ML-r2SCAN+rVV10 with HSE06 band edges predicts that Fm-3m GeTe(111) on R-3m MgCN2(01-12) has a valence band offset (GeTe relative to MgCN2) of 2.14 eV.
ML-r2SCAN+rVV10 with HSE06 band edges gives cubic HfO2(110) deposited on t-HfO2(001) a valence band offset (film relative to the substrate) of 0.82 eV.